# Output of a DFT surrogate (not first-principles results)

- orthorhombic Al4Ga2Sr [Cmmm]: ML-r2SCAN meta-GGA D(EF) 0.34 per eV per atom
- cubic GaPtRuTi [F-43m]: ML-r2SCAN meta-GGA D(EF) 0.56 per eV per atom